# Properties predicted by machine learning

According to ML-r2SCAN on a learned potential's paths, calcium diffusion via vacancies in trigonal Al3Ca3Ge2NbO14 (P321) (ion charge: 2, path: the easiest) has an E_m of 1.72 eV. According to ML-HSE06 on a learned potential's paths, oxygen diffusion via vacancies in monoclinic MoO5Zn3 (Pm) (ion charge: -2, path: the easiest) has an E_m of 0.89 eV. At the ML-HSE06 on a learned potential's paths level, vanadium diffusion via vacancies in orthorhombic FeO11PbV5 (Cmc21) (ion charge: 1, path: the easiest) shows an E_m of 1.55 eV. At the ML-r2SCAN on a learned potential's paths level, strontium diffusion via vacancies in cubic PdSr (Pm-3m) (path: the easiest) shows an E_m of 0.56 eV.